AgInO2(01-12) [R-3m]/Mg2Si(110) [Fm-3m] heterojunction
functional: ML-r2SCAN+rVV10 with HSE06 band edges
VBM of AgInO2 relative to Mg2Si: -1.64 eV

La3YO6 (R-3), (2-1-13) surface, from the bulk band edges
functional: ML-r2SCAN meta-GGA
valence band maximum below the vacuum level: 4.72 eV

Zn4Sr3Te3O4 (P6_3mc, No. 186)
functional: ML-HSE06 hybrid DFT
estimated bandgap: 2.71 eV

CaScGa (Pma2)
functional: ML-r2SCAN meta-GGA
G-modulus: 30.5 GPa

Li3Pm2TlSi (R3m), (01-12) surface
functional: ML-r2SCAN meta-GGA
surface energy per unit area: 0.93 J/m2

amorphous Al38Ta36B26 oxide
functional: ML-r2SCAN+rVV10
remark: a learned potential made the glass
formation energy per atom: -2.94 eV per atom

Sn3SiS8 (P-4m2, No. 115)
functional: ML-HSE06 hybrid DFT
estimated bandgap: 1.76 eV

UCs2O4 (I4/mmm, No. 139), vanadium dopant on a U site, under the most favorable growth conditions for the defect
functional: ML-r2SCAN with HSE06 band edges
remark: further charges may be stable
defect formation energy E^f for a mid-gap Fermi level: 1.85 eV